Learned estimates of DFT results for possibly hypothetical materials

Formula & Symmetry & Case & Method & Remark & Result \\
\hline
AgCuMg$_9$La$_6$Ca$_5$ & Cmmm & - & ML-DFT (r2SCAN) & - & B$_0$ 31.2 GPa \\
amorphous 41.7Bi$_2$O$_3$-42.5PbO-15.7Ta$_2$O$_5$ (mol%) & - & - & ML-r2SCAN with HSE06's shift & a learned potential made the glass; this method failed a lab check & predicted Tauc bandgap E$_g$ 3.28 eV \\
PdNi$_3$Mo$_2$HfAs$_4$ & Pm & - & ML-DFT (r2SCAN) & - & ω$_p$ 1.32 eV \\
LaMnNS & R3m & - & ML-DFT (r2SCAN) & - & ε$_s$ 17.6 \\
C5H2Br2S3 & P21/c & - & ML-r2SCAN+rVV10 & - & electron band mass 3.4 m0 \\
single-layer α-In$_2$Se$_3$ (tetrahedral In down) contacted by CoSi$_2$(110) & - & - & ML-r2SCAN+rVV10 with HSE06 band edges & this method failed a lab check & E$_c$ − E$_F$ at the interface 0.42 eV \\
MgCN$_2$ & P6$_3$/mmc & Si replacing N ($\mathrm{Si_{N}}$) & ML-r2SCAN with HSE06 band edges & further charges may be stable & ε(0/-) − E$_v$ 3.09 eV \\
InHgTe$_2$ & R$\bar{3}$m & - & ML-r2SCAN+rVV10 & - & ω$_p$ 5.35 eV \\
Ta(110) on Y2SiO5(001) (X2 oxyorthosilicate structure) & - & - & ML-r2SCAN+rVV10 & this method failed a lab check & separation work 1.51 J m⁻² \\
BiSeO$_4$ & C2 & neutral Bi-site vacancy ($\mathrm{V_{Bi}}$), in the bismuth-rich limit & ML-DFT (r2SCAN) & - & formation energy 6.67 eV \\
α-GaGeTe & - & I at an interstitial site ($\mathrm{I_{i}}$), at the chemical potential limit most favorable to the defect & ML-r2SCAN+rVV10 with HSE06 band edges & further charges may be stable & formation energy (E$_F$ = E$_g$/2) 2.72 eV \\
tetragonal CdSnAs$_2$(110) covered by fcc Cu(100) & - & - & ML-r2SCAN+rVV10 with HSE06 band edges & this method failed a lab check & E$_c$ − E$_F$ at the interface -0.33 eV \\
CaZn3CdW2O11 & I-4m2 & - & ML-DFT (r2SCAN) & - & ε$_∞$ (r2SCAN) 4.62 \\
CrSO$_4$ & Cmcm & - & ML-r2SCAN+U & without LO-TO splitting & top zone-centre optical mode 1222 cm-1 \\
a-As$_{31}$Ga$_{11}$Si$_6$Te$_{47}$Se$_5$ & - & - & an ML model of a learned potential & - & mass density 5.00 g/cm3 \\
a-Si$_{28}$Se$_{68}$Te$_4$ & - & - & ML-DFT (r2SCAN) & a learned potential made the glass & static dielectric constant ε$_0$ 6.15 \\
LiSi$_2$N$_3$(10$\bar{1}$0) surface & P6$_1$ & - & ML-DFT (r2SCAN) & - & E$_{vac}$ − E$_{VBM}$ 5.15 eV \\
a-Si$_{0.85}$Ta$_{0.15}$O$_{1.038}$N$_{0.692}$ & - & - & ML-DFT (r2SCAN) & a learned potential made the glass & predicted energy gap including band tails 2.34 eV \\
Pt(001)/B-terminated aluminium diboride-type HfB$_2$(0001) & - & - & ML-r2SCAN+rVV10 & this method failed a lab check & separation work 5.02 J m⁻² \\
GdZr3Fe2F21 & Cm & - & ML-DFT (r2SCAN) & without LO-TO splitting & top zone-centre optical mode 676 cm-1 \\
monoclinic Fe$_2$S$_3$O$_{12}$(10$\bar{1}$) surface & - & from the bulk band edges & ML-r2SCAN+U & - & E$_{vac}$ − E$_{VBM}$ 8.94 eV \\
interface of HgZnTe (Hg fraction 0.3125) with Al$_{0.125}$Ga$_{0.875}$As$_{0.3125}$Sb$_{0.6875}$, coherently strained to (001)-oriented GaSb & - & - & ML-HSE06 + SOC & this method failed a lab check & CBO (Al$_{0.125}$Ga$_{0.875}$As$_{0.3125}$Sb$_{0.6875}$ relative to Hg$_{0.3125}$Zn$_{0.6875}$Te) -0.28 eV \\
Hf$_2$Si on top of AlSb(110) & - & - & ML-r2SCAN with HSE06 band edges & this method failed a lab check & E$_c$ − E$_F$ at the interface 0.84 eV \\
interface of Ba$_{0.5}$Sr$_{0.5}$HfO$_3$ with KTa$_{0.25}$Nb$_{0.75}$O$_3$, coherently strained to (001)-oriented Ba$_{0.5}$Pb$_{0.5}$Zr$_{0.5}$Ge$_{0.5}$O$_3$ & - & - & an ML model of a dielectric-dependent hybrid + SOC & this method failed a lab check & CBO (KTa$_{0.25}$Nb$_{0.75}$O$_3$ relative to Ba$_{0.5}$Sr$_{0.5}$HfO$_3$) -2.61 eV \\